Q: What does an ML model of the study of adsorption in HSE06 (starting from r2SCAN's structures) give for the (11-20) surface of Sr3Rh7P2 (strontium rhodium phosphide) in R-3m, no. 166?
A: The E_ads(O) from HSE06 is -0.72 eV.

Task: estimate the ML-r2SCAN meta-GGA result for the (210) surface of LiAuSi (lithium gold silicide) in Pnma, no. 62.
Answer: DFT-r2SCAN OOH adsorption energy 2.35 eV

Task: estimate the ML model of the study of adsorption in HSE06+D4 (starting from r2SCAN's structures) result for the (11-20) surface of intermetallic CoNi2Au3 in P-3m1, no. 164.
Answer: HSE06+D4 adsorption energy of chlorine -1.19 eV

Task: estimate the ML-RPBE result for the (101) surface of SrCu3O3 (strontium copper oxide) in I-4m2, no. 119.
Answer: RPBE adsorption energy of OH 0.05 eV

Task: estimate the ML-r2SCAN meta-GGA result for the (010) surface of YCdBi2Te4Pt4 in Imm2, no. 44.
Answer: DFT-r2SCAN CO adsorption energy -1.03 eV

Task: estimate the ML-RPBE result for the (100) surface of La3Y2Ir2 in C2/m.
Answer: DFT (RPBE) adsorption energy for O* -2.95 eV

Task: estimate the ML-RPBE result for the (130) surface of Mo4BeC2 (molybdenum beryllium carbide) in Cmcm, no. 63.
Answer: RPBE adsorption energy of OH -1.00 eV

Task: estimate the ML-RPBE result for the (001) surface of Ba4GeP in I41/amd, no. 141.
Answer: RPBE adsorption energy of OH -1.93 eV

Q: What does an ML model of the study of adsorption in HSE06+D4 (starting from r2SCAN's structures) give for the (011) surface of intermetallic PtSn in Pnma, no. 62?
A: The HSE06-D4 adsorption energy of OH is 0.15 eV.

Q: What does ML-RPBE give for the (0001) surface of Co3Pt2Sb6 (cobalt platinum antimonide) in P-3m1, no. 164?
A: The DFT (RPBE) adsorption energy for S* is 0.05 eV.

Task: estimate the ML-r2SCAN meta-GGA result for the (10-12) surface of Sr3ScHf2O9 (strontium scandium hafnium oxide) in P-3m1, no. 164.
Answer: r²SCAN adsorption energy of H -2.39 eV

Task: estimate the ML-RPBE result for the (110) surface of Y4Ge5Si2 in P2/m, no. 10.
Answer: DFT (RPBE) adsorption energy for N* -0.47 eV